Machine-learning estimates, not calculations

surrogate r2SCAN gives Mo_i diffusion in 4H-silicon carbide (q = +2) a migration barrier of 3.12 eV.
surrogate HSE06 predicts that a complex of Nb on the Hf site and Si on the Hf site (NbHf–SiHf) in o-hafnium oxide (No. 29) has an association energy (neutral pair from neutral constituents, energy released on pairing) of 0.17 eV.
ML-predicted HSE06 predicts that a complex of Hf on the Al site and Na on the Al site (HfAl–NaAl) in alpha-alumina (No. 167) (remark: shallow levels aren't counted) has a (+2/+1) CTL above the VBM of 0.2 eV.